B2 Nb2 Si1 (Pmmn)
functional: ML-r2SCAN
formation energy: -0.69 eV/atom

Cr1 Ni14 Pt1 (P4/mmm), Pt_Cr–Cr_Pt double antisite, charge: 0
functional: ML-r2SCAN
energy to exchange two nearby atoms: -0.15 eV

Al2 Ga1 In2 N5 (P-1)
functional: ML-r2SCAN
formation energy: -0.77 eV/atom

Au1 Pd1 Rh2 Sc4 (R-3m)
functional: ML-r2SCAN
shear modulus: 39.0 GPa

C15H15FN2O2 (P-1)
functional: ML-r²SCAN+rVV10
formation energy: -0.21 eV/atom

B6 Ca2 Ni3 (Cmmm)
functional: ML-r2SCAN
predicted band gap: 0.00 eV

CaZn8Fe28Pt11 (I4/m), (150) surface
functional: ML-r2SCAN
work function: 4.17 eV

Cr1 Ni3 Si1 (Pnma)
functional: ML-r2SCAN
plasma frequency: 2.10 eV

TlSbTe2(10-14) [R-3m]/ScAlN2(010) [Pmc2_1] [wurtzite (10-10)] interface
functional: ML-r²SCAN+rVV10
remark: this method failed a lab check
work of separation: 1.17 J/m²

Al1 Sb1 Sr1 Te4 (P2_1/m)
functional: ML-r²SCAN+rVV10
hole mass: 0.62 m_e

monolayer WSSe (Se side down) contacted by PdBi2
functional: ML-r²SCAN+rVV10 with HSE06 band edges
remark: this method failed a lab check
electron barrier: 0.66 eV

Ni1 Pt1 Si1 (0001) (P6_3/mmc)
functional: ML-RPBE
adsorption energy of H by RPBE: 0.13 eV

Hf2 O9 Rb1 Y3 (001) (P2_1/m), from the bulk band edges
functional: ML-r2SCAN
ionization potential: 4.56 eV

scandium digermanide (ScGe2) (P6_222), (0001) slab
functional: an ML model of the study of adsorption in HSE06 (starting from r²SCAN's structures)
adsorption energy of H by HSE06: -0.01 eV

melt-quenched amorphous Se55Ge27As18
functional: an ML model of a learned potential
density: 4.25 g/cm³

melt-quenched amorphous Ge50Ag32Te18
functional: ML-r2SCAN
remark: a learned potential made the glass
static dielectric constant: 28.6